Surrogate-model predictions

We ran surrogate r²SCAN+rVV10 on R-3m Sb2Te2Se(0001) on I4/mmm Sm2O2Te(102) and found that its interfacial work of separation is 0.4 J/m2.
When NiAl(110) on Mo-ended Mo3Si(110) (A15 structure) is calculated with surrogate r²SCAN+rVV10 (remark: this method has passed no lab check, and failed one on pairs that react), the interfacial work of separation is 4.2 J/m2.
When Im-3m Na(100) on P42/m PdS(001) is calculated with surrogate r²SCAN+rVV10 (remark: this method failed a lab check: work of separation), the interfacial work of separation is 1.5 J/m2.
When orthorhombic NaAlF4 (010) grown on triclinic HfZrO4 (001) [baddeleyite (001)] is calculated with surrogate r²SCAN+rVV10, the interfacial work of separation is 0.6 J/m2.
When I41md TaAs(103) on Cmcm VB(010) is calculated with surrogate r²SCAN+rVV10, the interfacial work of separation is 3.7 J/m2.
When P6/mmm TaB2(10-12) on Ibam Ba2ZnBi2(010) is calculated with surrogate r²SCAN+rVV10 (remark: this method failed a lab check: work of separation), the interfacial work of separation is 1.6 J/m2.
When hexagonal V2AlC (0001) grown on chalcopyrite CuBS2 (101) is calculated with surrogate r²SCAN+rVV10 (remark: this method failed a lab check: work of separation), the interfacial work of separation is 3.1 J/m2.
When Cmcm Nb2B3(010) on P63/mmc Hf(10-11) is calculated with surrogate r²SCAN+rVV10, the interfacial work of separation is 4.5 J/m2.
When cubic NiAl (111) grown on cubic CuBr (111)A is calculated with surrogate r²SCAN+rVV10 (remark: this method failed a lab check: work of separation), the interfacial work of separation is 2 J/m2.
We ran surrogate r²SCAN+rVV10 on hcp Er (0001) grown on bcc W (110) and found that its interfacial work of separation is 3.7 J/m2.
When Fm-3m Pt(111) on C2/m As2Te3(001) is calculated with surrogate r²SCAN+rVV10 (remark: this method failed a lab check: work of separation), the interfacial work of separation is 2.1 J/m2.
We ran surrogate r²SCAN+rVV10 on P63/mmc Be(10-11) on Fd-3m LaMg2(110) and found that its interfacial work of separation is 2.2 J/m2.
We ran surrogate r²SCAN+rVV10 on body-centered tetragonal In (001) grown on orthorhombic YSi (111) and found that its interfacial work of separation is 1.4 J/m2.
We ran surrogate r²SCAN+rVV10 on cubic ZnGa2O4 (110) grown on rhombohedral NaHF2 (01-12) and found that its interfacial work of separation is 1 J/m2.
We ran surrogate r²SCAN+rVV10 on B2 TiRe (110) grown on cubic SrF2 (111) (remark: this method failed a lab check: work of separation) and found that its interfacial work of separation is 0.6 J/m2.
We ran surrogate r²SCAN+rVV10 on cubic TmAu (100) grown on cubic PdCu3 (100) and found that its interfacial work of separation is 3.5 J/m2.
When hexagonal Hf (10-10) grown on orthorhombic Nb2B3 (010) is calculated with surrogate r²SCAN+rVV10, the interfacial work of separation is 4.4 J/m2.
When P4/nmm TaMoN(001) on Fm-3m BaTe(100) is calculated with surrogate r²SCAN+rVV10 (remark: this method failed a lab check: work of separation), the interfacial work of separation is 0.8 J/m2.
We ran surrogate r²SCAN+rVV10 on P42/mnm CoGa3(001) on I4/mmm WSi2(001) and found that its interfacial work of separation is 3.4 J/m2.
When B2 HoRh (111) grown on A15 Nb3Te (111) is calculated with surrogate r²SCAN+rVV10, the interfacial work of separation is 3.7 J/m2.
We ran surrogate r²SCAN+rVV10 on Fm-3m Al(100) on I-4m2 KGa3(112) (remark: this method failed a lab check: work of separation) and found that its interfacial work of separation is 1.4 J/m2.
When cubic Yb (100) grown on tetragonal CuInSe2 (101) is calculated with surrogate r²SCAN+rVV10 (remark: this method failed a lab check: work of separation), the interfacial work of separation is 2 J/m2.
When the Al3Sc (111)/Al-ended Nb2AlC (0001) interface is calculated with surrogate r²SCAN+rVV10 (remark: this method has passed no lab check, and failed one on pairs that react), the interfacial work of separation is 2.6 J/m2.
When the Os (0001)/ZnGa2O4 (001) interface is calculated with surrogate r²SCAN+rVV10 (remark: this method failed a lab check: a work of adhesion's change between two substrates), the interfacial work of separation is 1.4 J/m2.